LaO6Sc3 [P212121]
functional: ML-r²SCAN and r²SCAN+rVV10
electronic permittivity: 4.50

ZnW2O5 [P1]
functional: ML-r²SCANh
electronic permittivity: 7.29

Bi5F26Li5 [P-421m]
functional: ML-DFT-HSE06
electronic permittivity: 2.53

IK5O6 [C2/m]
functional: ML-HSE06, on the structure from r²SCAN+rVV10
electronic permittivity in HSE06: 2.68

V14CoP2Pt7O48 [P42/mnm]
functional: ML-r²SCAN and HSE06
electronic permittivity: 7.31

CaBe2As2 [P-3m1]
functional: ML-DFT-r2SCAN
electronic permittivity by r2SCAN: 9.2

O7P2VZn [Pc]
functional: ML-DFT-HSE06
electronic permittivity: 2.86

H15IrC15N3F9 [C2/c]
functional: ML-DFT-HSE06
electronic permittivity: 2.61